Note: every value here is a machine-learned estimate of the named method's result; none was calculated or measured. Some random noise has been added.

The association energy (positive if bound) for neutral pair from neutral constituents obtained with ML-HSE06 for Al_{Si}-N_{Si} in diamond cubic silicon (#227) is 2.54 eV.
With the ML-r2SCAN functional, the segregation energy (energy change on moving the dopant from inside the semiconductor to its most stable interface site) for one tellurium atom in place of a host Ge atom in the interfacial region of La/Ge (110) (remark: an idealized interface) works out to -3.11 eV.
In the case of Ag (111) deposited over 0.42 ML of fluorine on VN (001) (remark: not checked against measurements), the relaxed work of separation (impurity left on the energetically preferred surface) from ML-r2SCAN is about 0.8 J m⁻².
Based on ML-HSE06, the binding energy E_b for neutral defects (energy released on pairing) for Cd on Ge's site next to interstitial Ni in diamond-cubic Ge (Fd-3m) is estimated at 1.2 eV.
ML-HSE06 puts the association energy (> 0 is attractive) for neutral pair from neutral constituents for Fe on Mg's site next to Re on Mg's site in MgO (Fm-3m) at 1.6 eV.
With exchange and correlation described by ML-HSE06, the binding energy (positive if they attract) (between neutral defects) for Sn_B–Hf_B in BN (boron nitride) (F-43m) is -0.02 eV.
With ML-HSE06, the binding energy Eb for neutral defects (energy released on pairing) for the Ni–Pt complex (Ni_Si–Pt_i) in Si is about 1.88 eV.
We consider an interstitial zinc atom located at the Si (001)/Ti2In5 boundary (remark: an idealized interface), for which the ML-r2SCAN bulk-to-interface transfer energy (dopant energy at the best interface site minus that in the semiconductor) is -2.2 eV.
For the interface segregation energy for nitrogen substituting for Si at the interface of Si (111) with an overlayer of NbPt2 (remark: an idealized interface), the ML-r2SCAN value is -2.1 eV.
